crystal, space group, theory, interband ε2 (2 eV)
orthorhombic SnGa6Mg2, Imm2, ML-DFT (r2SCAN), 37.6
monoclinic TiZnCa, C2/m, ML-DFT (r2SCAN), 18.1
hexagonal Zn3Sc3Ge2Si, P-62m, ML-DFT (r2SCAN), 21.2
hexagonal ThLu3, P6_3/mmc, ML-DFT (r2SCAN), 22.4
cubic InCuGe, F-43m, ML-DFT (r2SCAN), 36.0
monoclinic Pt4IrNi2In7La3, C2/m, ML-DFT (r2SCAN), 15.4
orthorhombic Ir5Ba6Ge, Cmmm, ML-DFT (r2SCAN), 15.2
hexagonal ZrDy2C, P6_3/mmc, ML-DFT (r2SCAN), 11.3
orthorhombic AlRu5Sc6, Immm, ML-DFT (r2SCAN), 14.2
tetragonal Co5In5Nb2Ta2, P4/mbm, ML-DFT (r2SCAN), 27.6
La2NbC, R-3m, ML-DFT (r2SCAN), 17.5
orthorhombic Au6Rh7SnFeMg, Imm2, ML-DFT (r2SCAN), 22.7
orthorhombic Ga2InCa8, Immm, ML-DFT (r2SCAN), 17.1
tetragonal Zn8Sc9La3Ge4, P4/nmm, ML-DFT (r2SCAN), 20.2
Sc5TaTiNb5C8, Cm, ML-DFT (r2SCAN), 14.4
tetragonal AuV2Hf, P4/mmm, ML-DFT (r2SCAN), 23.9
monoclinic RuBa2Ge2, C2/m, ML-DFT (r2SCAN), 12.3
monoclinic GaNi6Ba2Ge, C2/m, ML-DFT (r2SCAN), 16.8
rhombohedral Ga2Cu3Ge20Au5, R-3m, ML-DFT (r2SCAN), 22.9
tetragonal SnY2Ge2, P4/mbm, ML-DFT (r2SCAN), 22.6
tetragonal Ca3Nb12Ge, I4/mmm, ML-DFT (r2SCAN), 20.4
trigonal La3Cu8Mg, P3m1, ML-DFT (r2SCAN), 19.2
trigonal Th3SbS2, P-3m1, ML-DFT (r2SCAN), 6.20
Au2AgCo, Imm2, ML-DFT (r2SCAN), 16.9